Estimated by a model fitted to DFT

Crystal; Space group; System; Functional; Remark; Result
zincblende GaAs; F-43m, #216; N dopant on an As site next to vanadium at an interstitial site; ML-estimated HSE; shallow levels aren't counted; E(+/0) - E_VBM 0.99 eV
alpha-Al2O3; -; Li_Al-Y_Al associate; surrogate HSE; shallow levels aren't counted; E(-/2-) - E_VBM 1.76 eV
4H-SiC; P6_3mc, #186; Al_Si-In_C associate; surrogate HSE; shallow levels aren't counted; E(-/2-) - E_VBM 2.51 eV
HfZrO4; Pc; As on Hf's site next to N on O's site, an ordered alloy; ML-estimated HSE; shallow levels aren't counted; E(6+/4+) - E_VBM 0.95 eV
β-Si3N4; P63/m; Zr on Si's site next to interstitial O; ML-HSE; shallow levels aren't counted; E(0/2-) - E_VBM 2.33 eV
InGaZnO4; P2/m; Sr on In's site next to interstitial F, an ordered alloy; ML-predicted HSE; shallow levels aren't counted; E(+/0) - E_VBM 0.32 eV
diamond (C); -; F_C-Sn_C associate; ML-HSE; shallow levels aren't counted; acceptor ionization energy (0/-) 2.96 eV
zinc-blende AlAs; F-43m; Mg on Al's site next to a vacancy of As; ML-estimated HSE; shallow levels aren't counted; acceptor ionization energy (0/-) 1.61 eV
rutile TiO2; P42/mnm; Sr on Ti's site next to interstitial Mn; surrogate HSE; shallow levels aren't counted; acceptor ionization energy (0/-) 2.45 eV
diamond cubic Si; Fd-3m; Ag on Si's site next to Au on Si's site; ML-estimated HSE; shallow levels aren't counted; acceptor ionization energy (0/-) 0.69 eV
cubic Y2O3; Ia-3; N on O's site next to Te on O's site; estimated HSE; shallow levels aren't counted; E(4+/3+) - E_VBM 1.01 eV
c-In2O3; -; Mo_In-S_O associate; ML-HSE; shallow levels aren't counted; E(7+/5+) - E_VBM 0.02 eV
monoclinic HfO2; -; In_Hf-Nb_Hf associate; ML-estimated HSE; shallow levels aren't counted; E(-/2-) - E_VBM 4.74 eV
sinoite (Si2N2O); -; Al_Si-Cu_Si associate; ML-HSE; shallow levels aren't counted; E(+/0) - E_VBM 0.21 eV
β-Ga2O3; -; As_Ga-C_O associate; ML-predicted HSE; shallow levels aren't counted; E(0/2-) - E_VBM 4.12 eV
argutite (GeO2); -; Cu_Ge-F_O associate; ML-HSE; shallow levels aren't counted; acceptor ionization energy (0/-) 1.09 eV
h-BN; P6_3/mmc, #194; In_B-B_i associate; estimated HSE; shallow levels aren't counted; E(+/0) - E_VBM 2.82 eV
quartz (SiO2); P3_221, #154; As_O-F_O associate; ML-predicted HSE; shallow levels aren't counted; E(0/2-) - E_VBM 6.46 eV
wurtzite GaN; P63mc; Cu on Ga's site next to interstitial F; surrogate HSE; shallow levels aren't counted; E(2-/3-) - E_VBM 2.47 eV
tetragonal TiSrO3; -; missing Ti atom next to vanadium at an interstitial site; ML-predicted HSE; shallow levels aren't counted; E(3+/2+) - E_VBM 0.84 eV
wurtzite AlN; -; As_N-Fe_Al associate; estimated HSE; shallow levels aren't counted; E(3+/2+) - E_VBM 0.41 eV
wurtzite ZnO; P6_3mc, #186; S_O-Ti_Zn associate; ML-estimated HSE; shallow levels aren't counted; E(2+/+) - E_VBM 2.19 eV
hexagonal La2O3; -; Be dopant on a La site next to vanadium at an interstitial site; estimated HSE; shallow levels aren't counted; E(2+/+) - E_VBM 3.18 eV
2H-MoS2; P6_3/mmc, #194; Be_Mo-Lu_Mo associate; surrogate HSE; shallow levels aren't counted; acceptor ionization energy (0/-) 0.1 eV
zincblende InP; F-43m, #216; C_P-La_In associate; ML-estimated HSE; shallow levels aren't counted; acceptor ionization energy (0/-) 0.13 eV
diamond-cubic Ge; Fd-3m, #227; Cu_Ge-V_Ge associate; ML-predicted HSE; shallow levels aren't counted; E(2-/3-) - E_VBM 0.62 eV
zircon-type HfSiO4; -; Sr_Si-F_i associate; surrogate HSE; shallow levels aren't counted; E(2+/+) - E_VBM 0.64 eV
m-ZrO2; -; V_O-V_Zr associate; surrogate HSE; shallow levels aren't counted; E(+/0) - E_VBM 1.59 eV
CaF2; Fm-3m; Be on Ca's site next to In on Ca's site; surrogate HSE; shallow levels aren't counted; E(2+/+) - E_VBM 0.93 eV